Estimated by a model fitted to DFT

compound	symmetry	case	functional	complex binding energy for total charge +1 [eV]
diamond cubic Si	Fd-3m	interstitial Cl next to interstitial Cu	ML-predicted HSE06	0.51